Surrogate-model predictions

{"compound": "monoclinic ZrO₂", "space_group": "P2₁/c", "system": "lanthanum–gallium defect pair (La(Zr)–Ga(O))", "method": "estimated HSE06 hybrid DFT", "remark": "shallow levels aren't counted", "E(0/−) - E_VBM [eV]": 3.18}
{"compound": "wurtzite GaN", "space_group": "P6₃mc", "system": "manganese–titanium defect pair (Mnᵢ–Ti(Ga))", "method": "estimated HSE06 hybrid DFT", "remark": "shallow levels aren't counted", "E(3+/2+) - E_VBM [eV]": 0.94}
{"compound": "h-BN", "space_group": "P63/mmc", "system": "Sn on B's site next to interstitial Cu", "method": "surrogate HSE06 hybrid DFT", "remark": "shallow levels aren't counted", "E(+/0) - E_VBM [eV]": 2.17}
{"compound": "cubic InP", "space_group": "F4̄3m", "system": "nitrogen–silver defect pair (Nᵢ–Ag(In))", "method": "ML-predicted HSE06 hybrid DFT", "remark": "shallow levels aren't counted", "E_CBM - E(+/0) [eV]": 1.25}
{"compound": "4H-SiC", "space_group": "P63mc", "system": "Pd on Si's site next to interstitial F", "method": "ML-estimated HSE06 hybrid DFT", "binding energy for (Pd(Si)-Fᵢ)³⁻ formed from Pd(Si)²⁻ + Fᵢ⁻ (positive means attraction) [eV]": -0.48}
{"compound": "ZrSiO4", "space_group": "I41/amd", "system": "Ga on Si's site next to La on Zr's site", "method": "estimated HSE06 hybrid DFT", "binding energy for Fermi energy at mid-gap (positive means attraction) [eV]": -0.37}
{"compound": "sapphire (Al₂O₃)", "system": "silicon–barium defect pair (Si(Al)–Ba(Al))", "method": "ML-predicted HSE06 hybrid DFT", "remark": "shallow levels aren't counted", "E(0/2−) - E_VBM [eV]": 7.29}
{"compound": "diamond cubic Si", "space_group": "Fd3̄m", "system": "nitrogen–manganese defect pair (Nᵢ–Mnᵢ)", "method": "ML-predicted HSE06 hybrid DFT", "binding energy for neutral pair from neutral constituents (positive means attraction) [eV]": 2.47}
{"compound": "zinc-blende ZnTe", "system": "oxygen–beryllium defect pair (Oᵢ–Beᵢ)", "method": "surrogate HSE06 hybrid DFT", "remark": "shallow levels aren't counted", "E(2+/0) - E_VBM [eV]": 1.38}
{"compound": "β-Ga₂O₃", "system": "Nᵢ migration, charge state -3", "method": "ML-estimated HSE06 hybrid DFT", "migration barrier [eV]": 1.42}
{"compound": "rhombohedral LaAlO3", "space_group": "R-3c", "system": "Ba on La's site next to N on O's site", "method": "ML-estimated HSE06 hybrid DFT", "remark": "shallow levels aren't counted", "E(2+/0) - E_VBM [eV]": 1.52}
{"compound": "cubic GaAs", "system": "silicon–germanium defect pair (Si(As)–Ge(Ga))", "method": "ML-estimated HSE06 hybrid DFT", "binding energy for neutral pair from neutral constituents (positive means attraction) [eV]": 1.93}
{"compound": "baddeleyite-type HfO₂", "system": "yttrium–potassium defect pair (Y(Hf)–K(Hf))", "method": "ML-predicted HSE06 hybrid DFT", "remark": "shallow levels aren't counted", "E(+/0) - E_VBM [eV]": 0.44}
{"compound": "cubic In₂O₃", "system": "selenium–potassium defect pair (Se(O)–K(In))", "method": "ML-predicted HSE06 hybrid DFT", "remark": "shallow levels aren't counted", "E(4+/2+) - E_VBM [eV]": 1.06}
{"compound": "zinc-blende Si₀.₅Ge₀.₅", "system": "scandium–aluminum defect pair (Sc(Ge)–Al(Si)), ordered alloy structure", "method": "surrogate HSE06 hybrid DFT", "remark": "shallow levels aren't counted", "E(−/2−) - E_VBM [eV]": 0.5}
{"compound": "monoclinic ordered Hf₀.₅Zr₀.₅O₂", "space_group": "Pc", "system": "indium–gallium defect pair (In(Zr)–Ga(Zr)), ordered alloy structure", "method": "ML-predicted HSE06 hybrid DFT", "binding energy for (Ga(Zr)-In(Zr))⁰ formed from Ga(Zr)⁰ + In(Zr)⁰ (positive means attraction) [eV]": 0.81}
{"compound": "rhombohedral LiTaO₃", "system": "vacancy-assisted diffusion of substitutional tellurium on oxygen sites, charge state 0", "method": "estimated r2SCAN meta-GGA", "migration barrier [eV]": 3.69}
{"compound": "zinc-blende AlAs", "system": "hydrogen–gallium defect pair (Hᵢ–Ga(Al))", "method": "ML-predicted HSE06 hybrid DFT", "binding energy for (Ga(Al)-Hᵢ)⁻ formed from Ga(Al)⁰ + Hᵢ⁻ (positive means attraction) [eV]": 0.09}
{"compound": "hexagonal La₂O₃", "system": "Niᵢ migration, charge state +1", "method": "ML-r2SCAN meta-GGA", "migration barrier [eV]": 0.71}
{"compound": "cuprite Cu₂O", "system": "Nᵢ migration, charge state -1", "method": "ML-r2SCAN meta-GGA", "migration barrier [eV]": 1.02}
{"compound": "wurtzite AlN", "system": "Sbᵢ migration, charge state +3", "method": "surrogate r2SCAN meta-GGA", "migration barrier [eV]": 1.87}
{"compound": "quartz (SiO₂)", "space_group": "P3₂21", "system": "beryllium–aluminum defect pair (Be(Si)–Al(Si))", "method": "surrogate HSE06 hybrid DFT", "binding energy for neutral pair from neutral constituents (positive means attraction) [eV]": 1.42}
{"compound": "diamond-cubic C", "system": "Siᵢ migration, charge state +2", "method": "estimated r2SCAN meta-GGA", "migration barrier [eV]": 3.51}